# Estimates from a network trained on simulations for real and hypothetical materials

## CePaO$_{2}$Te (I4mm)
ML-r2SCAN results
ΔE$_{f}$ with SOC: -3.00 eV/atom